Approximate values from a learned model for known or invented materials:

- RhSbP (P21/c, monoclinic): ML-r2SCAN n 4.8
- CoSeF (P2/m): ML-r2SCAN and HSE06 frequency of the strongest IR mode 285 cm-1